Values estimated by a neural network for known or invented materials.

formula; symmetry; method; electronic contribution to the dielectric constant
barium orthogermanate; I4̄, tetragonal; ML-r²SCAN and r²SCAN+rVV10; 3.45